## Fm-3m Ag(100) on F-43m GaSb(110)
ML-r2SCAN+rVV10 results
remark: this method failed a lab check
interfacial work of separation: 1.20 J/m^2